Estimated by a model fitted to DFT

ML-estimated r²SCAN gives vacancy-assisted diffusion of substitutional Br on Ge sites in Ge (germanium) (1- charge state) a migration barrier of 1.31 eV.